Estimates, from a fitted model

Columns: ML-estimated atomic volume [Å³]; ML-estimated Debye temperature Θ_D [K]; ML-estimated thermal conductivity k [W/(m K)]; ML-estimated enthalpy of formation [eV atom⁻¹]; ML-estimated compression modulus [GPa]
Zr6Ti3Sn12Pd22Pt4: 17.08 200 5.8 -0.76 144
SnYCuTe3: 28.3 187 0.9 -0.78 36.6
CoSnRhF8: 13.20 307 2.0 -2.22 36.8
W3SeSi3: 15.55 376 8 -0.30 164
SrBr2O6: 16.37 257 1.6 -0.82 31.9
Rb5Eu2Ti4O13H: 15.88 310 1.5 -2.87 65
RbSr: 71.4 86.9 15 0.02 4.96
Sb2Rh3H3O9: 10.77 352 3.8 -1.14 102
Re3TiO8: 10.77 526 9 -2.01 250
Al1.02In1.96Ga0.94Cu0.08P4: 22.6 363 8.0 -0.47 76
FeCu3S4: 17.90 291 6.9 -0.38 75
Al4Fe2Ge5O18: 13.53 474 3.7 -2.40 107
CsCoH4O2F4: 12.54 254 1.2 -1.81 22.2
Mn13Nd6Pb: 19.58 241 1.7 -0.14 65
TaPdAl: 15.56 314 14 -0.54 191
HoGaSi (Cmcm): 19.21 349 21 -0.66 86
LiGaH2Ge2O7: 11.38 427 3.2 -1.87 62
TiSi1.3Ge0.7: 14.73 594 45 -0.56 141
Pr2Rh7Ge6: 16.81 353 16 -0.81 154
K2BaMo3O11: 16.36 266 1.6 -2.33 34.1
Cs6AlBi6Sb7O24: 20.2 196 0.80 -1.63 31.8
Se6Cl2O11 (P21/m): 16.58 222 2.1 -0.81 25.3
Rb4ZnTe2H4O6: 18.91 202 0.71 -1.35 21.1
Sb12S: 29.6 185 6.3 -0.05 37.9
AgLu(SiO3)2: 12.66 405 2.4 -2.91 111
Li2Sc3V4BiO17: 12.91 428 2.0 -2.73 87
Ta3RhSe6 (P6_322): 19.70 232 2.2 -0.87 90
Mn2As3H3PbO9: 13.14 303 1.2 -1.41 47.6
Fe0.92Y0.08NiPO5: 10.67 553 5.2 -2.07 132
Na3Mg20Sn14: 26.0 271 9 -0.23 38.1
Na3AgTe2: 29.3 177 0.9 -0.84 23.1
EuV5O14: 13.55 385 2.2 -2.58 74